{"formula": "a-As0.23Te0.16Se0.61", "xc": "ML-r2SCAN+D3", "remark": "a learned potential made the glass", "formation energy [eV/atom]": 0.03}
{"formula": "amorphous Si57Mg24La12Al7 oxide", "xc": "ML-r2SCAN", "remark": "a learned potential made the glass", "formation energy [eV/atom]": -3.05}